Within ML-r²SCAN+rVV10, ML MoSi2N4 on an Ag(100) electrode is found to have an unrelaxed W_sep of 0.43 J m⁻².
ML GaSe on a Sn(100) electrode was studied in ML-r²SCAN+rVV10, where its unrelaxed W_sep equals 0.32 J m⁻².
ML MoSe2 on an Y(0001) electrode was studied in ML-r²SCAN+rVV10, where its unrelaxed W_sep equals 2.04 J m⁻².
Within ML-r²SCAN+rVV10, ML α-In2Se3 (octahedral In down) on a Mo(111) electrode is found to have an unrelaxed W_sep of 4.28 J m⁻².
monolayer MoSe2 on RuO2(110) was studied in ML-r²SCAN+rVV10, where its unrelaxed W_sep equals 0.42 J m⁻².
ML SnS2 on a HfTe2 electrode was studied in ML-r²SCAN+rVV10, where its unrelaxed W_sep equals 0.21 J m⁻².
ML BiOI on a Tl(0001) electrode was studied in ML-r²SCAN+rVV10, where its unrelaxed W_sep equals 0.36 J m⁻².
monolayer WSe2 on Sc(10-10) was studied in ML-r²SCAN+rVV10, where its unrelaxed W_sep equals 2.05 J m⁻².
Within ML-r²SCAN+rVV10, ML WS2 on an Os(10-10) electrode is found to have an unrelaxed W_sep of 1.58 J m⁻².
Within ML-r²SCAN+rVV10, ML MoSe2 on an Ag(111) electrode is found to have an unrelaxed W_sep of 0.71 J m⁻².
ML PbI2 on an Au(100) electrode was studied in ML-r²SCAN+rVV10, where its unrelaxed W_sep equals 0.44 J m⁻².
Within ML-r²SCAN+rVV10, ML PtSe2 on an Y(10-10) electrode is found to have an unrelaxed W_sep of 4.31 J m⁻².
Within ML-r²SCAN+rVV10, ML MoS2 on an As(01-12) electrode is found to have an unrelaxed W_sep of 0.38 J m⁻².
ML SnSe2 on a Pd(111) electrode was studied in ML-r²SCAN+rVV10, where its unrelaxed W_sep equals 2.02 J m⁻².
ML SnSe2 on a Bi(01-12) electrode was studied in ML-r²SCAN+rVV10, where its unrelaxed W_sep equals 0.41 J m⁻².
Within ML-r²SCAN+rVV10, ML phosphorene on a Pt(100) electrode is found to have an unrelaxed W_sep of 3.55 J m⁻².
Within ML-r²SCAN+rVV10, ML arsenene on a Re(10-10) electrode is found to have an unrelaxed W_sep of 3.56 J m⁻².
monolayer α-In2Se3 (octahedral In down) on Cu(111) was studied in ML-r²SCAN+rVV10, where its unrelaxed W_sep equals 1.25 J m⁻².
ML arsenene on an Ag(110) electrode was studied in ML-r²SCAN+rVV10, where its unrelaxed W_sep equals 0.84 J m⁻².
Within ML-r²SCAN+rVV10, ML MoTe2 on a NbSe2 electrode is found to have an unrelaxed W_sep of 0.35 J m⁻².
monolayer GaTe on Ti(11-20) was studied in ML-r²SCAN+rVV10, where its unrelaxed W_sep equals 4.62 J m⁻².
ML WSe2 on a RuO2(110) electrode was studied in ML-r²SCAN+rVV10, where its unrelaxed W_sep equals 0.42 J m⁻².
ML α-In2Se3 (tetrahedral In down) on a TiS2 electrode was studied in ML-r²SCAN+rVV10, where its unrelaxed W_sep equals 0.24 J m⁻².
monolayer SnSe2 on VN(100) was studied in ML-r²SCAN+rVV10, where its unrelaxed W_sep equals 0.88 J m⁻².
ML ZrSe3 on a Pd(111) electrode was studied in ML-r²SCAN+rVV10, where its unrelaxed W_sep equals 1.84 J m⁻².
Within ML-r²SCAN+rVV10, ML GaS on a ZrC(100) electrode is found to have an unrelaxed W_sep of 0.50 J m⁻².
Within ML-r²SCAN+rVV10, monolayer PdS2 on PtTe is found to have an unrelaxed W_sep of 0.32 J m⁻².
ML ZrSe3 on a Cu(110) electrode was studied in ML-r²SCAN+rVV10, where its unrelaxed W_sep equals 1.60 J m⁻².
ML PdSe2 on a TiC(100) electrode was studied in ML-r²SCAN+rVV10, where its unrelaxed W_sep equals 0.98 J m⁻².
Within ML-r²SCAN+rVV10, ML HfSe2 on a Tl(10-10) electrode is found to have an unrelaxed W_sep of 0.48 J m⁻².
ML GeSe on a Bi(0001) electrode was studied in ML-r²SCAN+rVV10, where its unrelaxed W_sep equals 0.40 J m⁻².
ML InSe on a ZrSiSe electrode was studied in ML-r²SCAN+rVV10, where its unrelaxed W_sep equals 0.28 J m⁻².